Rough figures, taken from calculations and perturbed at random

crystal, space group, system, method, remark, result
4H-SiC, P63mc, C substituting for Si in the first coordination shell of a vacant Si site, approximate HSE06, C_Si–v_Si can rearrange into a lower defect, -2/-3 charge-state transition energy above the VBM 2.49 eV
baddeleyite-type HfO2, -, N_O-Li_i complex, approximate HSE06, some electrons of N_O–Li_i(-2) may be the host's own, distance of the 0/-2 level below the conduction band -0.19 eV
alpha-Al2O3, -, missing Al atom, approximate HSE06, v_Al can rearrange into a lower defect, transition level below conduction band (-1/-2) 6.29 eV
w-AlN, -, Li substituting for Al next to substitutional Si on the Al sublattice, approximate HSE06, -, binding energy (positive if they attract) (Li_Al(-2) + Si_Al(+1) → Li_Al–Si_Al(-1)) 1.01 eV